Estimated by a model fitted to DFT

ZnTe(110) [F-43m] on NbFeSb(110) [F-43m] by ML-predicted r2SCAN+rVV10 => W_sep 1.99 J/m^2
F-43m SiGe(110) on Pbcn BiVO4(010) by ML-predicted r2SCAN+rVV10 => W_sep 1.27 J/m^2
P4/mbm V3B2(100) on Ccce AuSn4(010) by ML-predicted r2SCAN+rVV10 => W_sep 2.94 J/m^2
HoRh(111) [Pm-3m] on SrTl(111) [Pm-3m] by ML-predicted r2SCAN+rVV10 => W_sep 2.27 J/m^2
K2PtCl6(100) [Fm-3m] on CdO(100) [Fm-3m] by ML-predicted r2SCAN+rVV10 => W_sep 0.27 J/m^2
CaCrO4(100) [I4_1/amd] on CdCN2(11-20) [R-3m] by ML-predicted r2SCAN+rVV10 => W_sep 0.52 J/m^2
I41md NbP(103) on P6/mmm YSi2(10-11) by ML-predicted r2SCAN+rVV10 => W_sep 1.86 J/m^2
TiH2(101) [I4/mmm] on SrO(100) [Fm-3m] by ML-predicted r2SCAN+rVV10 (remark: this method failed a lab check: work of separation) => W_sep 0.73 J/m^2
P63/mmc Ta4AlC3(0001) on Fm-3m Ni(111) by ML-predicted r2SCAN+rVV10 => W_sep 5.24 J/m^2
Yb3Si5(10-11) [P-62m] on SmSI(0001) [R-3m] by ML-predicted r2SCAN+rVV10 (remark: this method failed a lab check: work of separation) => W_sep 0.67 J/m^2
V6Si5(110) [Ibam] on TaN(11-20) [P-62m] by ML-predicted r2SCAN+rVV10 => W_sep 3.07 J/m^2
LiTaO3(11-20) [R3c] on CaHCl(001) [P4/nmm] by ML-predicted r2SCAN+rVV10 => W_sep 0.44 J/m^2
IrO2(110) [P4_2/mnm] on LuIr2(110) [Fd-3m] by ML-predicted r2SCAN+rVV10 => W_sep 3.54 J/m^2
As2Te3(001) [C2/m] on KSmS2(0001) [R-3m] by ML-predicted r2SCAN+rVV10 => W_sep 0.28 J/m^2
Ti2GaC(0001) [P6_3/mmc] on TiIr3(110) [Pm-3m] by ML-predicted r2SCAN+rVV10 => W_sep 5.96 J/m^2
Fd-3m ZrW2(110) on P-3m1 MgI2(0001) by ML-predicted r2SCAN+rVV10 (remark: this method failed a lab check: work of separation) => W_sep 0.63 J/m^2
W5Si3(110) [I4/mcm] on LaBi(100) [Fm-3m] by ML-predicted r2SCAN+rVV10 => W_sep 1.92 J/m^2
K3Sb(10-10) [P6_3/mmc] on TaBO4(100) [I4_1/amd] by ML-predicted r2SCAN+rVV10 => W_sep 0.64 J/m^2
NiSi(001) [Pnma] on CuSe2(001) [Pnnm] by ML-predicted r2SCAN+rVV10 => W_sep 1.62 J/m^2
Zr3Te(101) [I-4] on Zr2InN(0001) [P6_3/mmc] by ML-predicted r2SCAN+rVV10 => W_sep 2.92 J/m^2
Pnma TiSi(001) on F-43m AlSb(110) by ML-predicted r2SCAN+rVV10 (remark: this method failed a lab check: work of separation) => W_sep 1.22 J/m^2
NbIr(100) [P4/mmm] on WS2(0001) [P6_3/mmc] by ML-predicted r2SCAN+rVV10 (remark: this method failed a lab check: work of separation) => W_sep 1.73 J/m^2
P-6m2 MoP(10-10) on Imm2 SrSi6N8(100) by ML-predicted r2SCAN+rVV10 (remark: this method failed a lab check: work of separation) => W_sep 1.39 J/m^2
RuSi(100) [P2_13] on CaSe(100) [Fm-3m] by ML-predicted r2SCAN+rVV10 => W_sep 1.05 J/m^2
PtTe(0001) [R-3m] on Ti2Se(100) [Pnnm] by ML-predicted r2SCAN+rVV10 => W_sep 1.55 J/m^2
Fm-3m Co2FeAl(111) on Pnnm Zr2Se(100) by ML-predicted r2SCAN+rVV10 => W_sep 3.01 J/m^2
ScTe(10-10) [P6_3/mmc] on HfTe2(0001) [P-3m1] by ML-predicted r2SCAN+rVV10 => W_sep 0.22 J/m^2
Rh(111) [Fm-3m] on SrGd2O4(100) [Pnma] by ML-predicted r2SCAN+rVV10 (remark: this method failed a lab check: work of separation) => W_sep 0.98 J/m^2
YCuS2(001) [Pnma] on Nd2O2S(0001) [P-3m1] by ML-predicted r2SCAN+rVV10 => W_sep 0.65 J/m^2
Fd-3m MgAl2O4(110) on F-43m BeTe(110) by ML-predicted r2SCAN+rVV10 => W_sep 1.43 J/m^2
TbZn(111) [Pm-3m] on PdAs2(111) [Pa-3] by ML-predicted r2SCAN+rVV10 => W_sep 3.54 J/m^2
Cmcm ZrGe2(010) on P-62m TaN(10-11) by ML-predicted r2SCAN+rVV10 => W_sep 2.94 J/m^2